Estimates for ideal, clean interfaces

Compound, Theory, Remark, Work of separation [J/m²]
Ca2AsI(0001) covered by WC(11-20), estimated r2SCAN+rVV10, this method failed a lab check: work of separation, 0.43